Values estimated by a neural network for known or invented materials:

* tetragonal HfN₂Ra in P4/nmm: ML-r2SCAN+rVV10 predicted band gap 1.58 eV
* a-Ge₆Te₆₆Se₂₈: ML-r2SCAN+rVV10 (remark: a learned potential made the glass) Young's modulus 17.7 GPa